1L-PbI2 contacted by Fe(100)
functional: ML-r2SCAN+rVV10 with HSE06 band edges
remark: this method failed a lab check
ΦBn: 0.39 eV